# Properties predicted by machine learning for materials that may not exist

tetragonal Ba<sub>4</sub>Si<sub>3</sub>O<sub>10</sub> (space group I4/mmm), (001) surface plane | ML-r2SCAN | ionization potential: 2.84 eV
amorphous SiO2/HfO2 with an oxide layer of 75% V and 25% Ba | ML-r2SCAN (remark: a learned potential made the glass; this method failed a lab check; the HfO2 is largely crystalline) | threshold shift: -0.594 V
melt-quenched amorphous 24.3Ga<sub>2</sub>O<sub>3</sub>-18.6Al<sub>2</sub>O<sub>3</sub>-35.7SiO<sub>2</sub>-21.4SnO<sub>2</sub> (mol%) | ML-r2SCAN+rVV10 (remark: a learned potential made the glass) | Young's modulus: 107 GPa
KTa<sub>x</sub>Nb<sub>1−x</sub>O<sub>3</sub> (x = 0.5)–La<sub>0.5</sub>Y<sub>0.5</sub>Ga<sub>0.25</sub>Sc<sub>0.75</sub>O<sub>3</sub> heterointerface grown on Ba<sub>0.5</sub>Sr<sub>0.5</sub>TiO<sub>3</sub>(001) | an ML model of a dielectric-dependent hybrid with spin–orbit coupling (remark: this method failed a lab check) | hole barrier from the first layer into the second: -0.01 eV
rhombohedral Bi<sub>3</sub>CrO<sub>6</sub> (space group R-3) | ML-r2SCAN+U | estimated band gap: 2.13 eV
orthorhombic Nb<sub>5</sub>Ir (space group Pmm2) | ML-r2SCAN, quasi-harmonic to first order | mean linear thermal expansion at 300 K by r2SCAN: 6.1 10⁻⁶/K
monoclinic Cd<sub>6</sub>Y<sub>2</sub>Al<sub>4</sub>O<sub>15</sub> (space group C2) | ML-r2SCAN, quasi-harmonic to first order | mean linear thermal expansion at 300 K by r2SCAN: 5.0 10⁻⁶/K
tetragonal Ba<sub>3</sub>Fe<sub>7</sub>O<sub>9</sub> (space group P-4m2), (113) surface plane | ML-r2SCAN+rVV10 | work function: 3.01 eV
tetragonal Rb<sub>2</sub>ZrI<sub>4</sub>Br<sub>2</sub> (space group I4/mmm), (101) surface plane | an ML model of the study of adsorption in HSE06 (starting from r2SCAN+rVV10's structures) | adsorption energy of CO by HSE06: -0.11 eV
ZnAl2Po4 (space group I-4) | ML-r2SCAN+rVV10 | estimated band gap: 1.06 eV
rhombohedral Ga<sub>2</sub>SeS<sub>2</sub> (space group R-3c) | ML-r2SCANh (remark: without LO-TO splitting) | highest zone-center phonon: 396 cm-1
La₃AlBi₂B₆S₁₂O₆ (space group P1, No. 1) | ML-r2SCAN | bulk modulus: 56 GPa
TeO<sub>2</sub>(101) on a Ba<sub>3</sub>GeO(010) substrate | ML-r2SCAN+rVV10 with HSE06 band edges | valence offset (film less substrate): -2.93 eV
monoclinic RaIn<sub>4</sub>Te<sub>7</sub> (space group Pc) | ML-r2SCAN | estimated band gap: 1.35 eV
TiN(110)/1L-MoS<sub>2</sub> contact | ML-r2SCAN+rVV10 | unrelaxed work of separation: 1.31 J/m²
monoclinic NbTaO<sub>5</sub> (space group C2/c) | ML-r2SCAN | hole mass: 2.09 m_e
rhombohedral MnGa<sub>4</sub>Co<sub>5</sub>Ni<sub>7</sub>Rh (space group R3m) | ML-r2SCAN | plasma frequency: 4.84 eV
orthorhombic Ca<sub>2</sub>Pm<sub>3</sub>GeAs<sub>2</sub>N (space group Cmcm), (001) surface plane | ML-r2SCAN | work function: 2.42 eV
ZrP2O5F4 (space group P21/m), (100) surface | ML-r2SCAN+rVV10 | surface energy: 0.13 J/m2
GeSe(100) on a CaO<sub>2</sub>(001) substrate, lattice match 2 | ML-r2SCAN+rVV10 with HSE06 band edges | valence offset (film less substrate): 1.53 eV
orthorhombic Zn<sub>7</sub>P<sub>10</sub> (space group Fdd2), S on the P site, at the defect's most favorable μ limit | ML-r2SCAN with HSE06 band edges (remark: further charges may be stable) | formation energy with Fermi level in mid gap: 0.41 eV
trigonal GdPtSbO<sub>6</sub> (space group P312), neutral O vacancy, O-rich chemical potentials | ML-r2SCAN | formation energy: 3.29 eV
AlAs–CdS<sub>0.25</sub>Se<sub>0.625</sub>Te<sub>0.125</sub> heterointerface grown on GaSb(110) | ML-HSE06 with spin–orbit coupling (remark: this method failed a lab check) | hole barrier from the first layer into the second: 0.60 eV
ScCu on BAs(001) | ML-r2SCAN with HSE06 band edges (remark: this method failed a lab check) | electron barrier: 0.91 eV